Estimates, from a fitted model

# ML-estimated Debye temperature θ_D [K]; ML-estimated shear modulus [GPa]; ML-estimated highest optical mode frequency [cm⁻¹]
Pr4V6Ni5O26 425, 49, 908
Pr2ScNi2 185, 16, 211
Sb2Rh3Ge2 300, 62, 295
C2GeZr3 560, 120, 600
TbPIr 269, 65, 355
Cr1.1Co2Sn1.9 328, 61, 279
Ti3Al0.3Ga0.7 445, 57, 326
YS3 (#221) 300, 30, 477
ZnSe0.5Mn0.5 247, 27, 236
Al2Zn2Bi 226, 24, 279
TbSi6Sn6 295, 35, 365
TiTaPN3 609, 160, 754
BBr 173, 7.8, 1110
FeAs3 407, 90, 343
BaRh3B2 400, 80, 557
CaIn4P12 317, 31, 440
HoO (holmium monoxide) 361, 90, 337
I4/mcm La5Au3 137, 14, 131
Cr0.41Ru0.59 431, 110, 283
ZnTe0.75Se0.25 236, 25, 209
Cmcm EuPtSn2 198, 32, 186
ordered Zr1.5Ti0.5Pd 274, 45, 255
ZrSb0.56As0.84Se0.5 324, 56, 250
Si0.83Os0.17 535, 100, 485